These calculated values have been blurred a little, so none is exact.

For a Pm-3m LaAlO3(110)/C2/c Nb2O5(100) junction, approximate r2SCAN+rVV10 with HSE06 band edges gives the E_c(LaAlO3) - E_c(Nb2O5) as 1.00 eV.
For V_Nb-mediated Au_Nb diffusion in niobium (Nb) (Im-3m, bcc), the approximate r2SCAN meta-GGA solute-vacancy binding energy (positive = attractive) is 0.3 eV.
With the approximate HSE06 hybrid DFT functional, the pairing energy for neutral pair from neutral constituents (positive = bound) for an O–vacancy defect pair (O_As–V_As) in zinc-blende gallium arsenide (F-43m) (remark: the host may rearrange around O_As–v_As(0); O_As–v_As can rearrange into a lower defect; v_As can rearrange into a lower defect) works out to about 1.59 eV.
Turning to K migration by the interstitial mechanism in MgO (Fm-3m, rock-salt, charge +1) (remark: The lowest form's or the saddle's largest moves, in the smaller cell and then in HSE06, add up to over 0.8 Å, so HSE06's value is less sure), the approximate r2SCAN meta-GGA E_m (3D) amounts to 1.3 eV.
For the E_seg per defect for Cu Σ3(112) with substitutional S at one expanded GB site in a cell of 2 times the boundary area, the approximate r2SCAN (Ansatz, on a learned potential's structure, mesh ang: 24) value is about -0.61 eV.
With approximate r2SCAN+rVV10 with HSE06 band edges, the E_v(CaBr2) - E_v(ZnAl2S4) for a Pnnm CaBr2(100)/Fd-3m ZnAl2S4(100) junction is -0.66 eV.
Modelling substitutional C on Ge or Si sites at the Si0.5Ge0.5/Ge(001) interface (sheet concentration of 0.78×10¹⁴ atoms/cm²) (remark: the alloy is an ordered stand-in) with approximate r2SCAN meta-GGA, one finds that the bulk-to-interface segregation energy ΔE_seg (Si0.5Ge0.5 bulk reference) is about 0.0 eV.
We report the approximate r2SCAN meta-GGA upper limit of the migration energy for three-dimensional diffusion for Ge_i migration in tungsten diselenide (WSe2) (P63/mmc, bulk 2H, neutral, unpaired electrons: 2) (remark: r2SCAN's barrier changed by -0.14 eV from the smaller supercell to the larger, so it may not be converged in the cell's size; If the spin changes on the way, to 0 unpaired electrons, the barrier in r2SCAN could be as low as 0.63 eV; If the spin changes on the way, to 0 unpaired electrons, the barrier in HSE06 could be as low as 0.56 eV) as 2.32 eV.
Checked the approximate r2SCAN meta-GGA migration energy in the (0 0 1) plane for Ta_i migration in boron nitride (BN) (P63/mmc, hexagonal, +2 charge state, unpaired electrons: 3) and got 0.81 eV.
With exchange and correlation described by approximate HSE06 (VASP, unrelaxed, k points: 4), the ΔΦ_Bn for the B-for-Ge substitution on the amorphous side of the Ti0.50(Si,Ge)0.50/Si0.5Ge0.5 junction (sample 13, site 3, local environment: 5 Ti, 1 Ge, 1 Si) is about 0.17 eV.
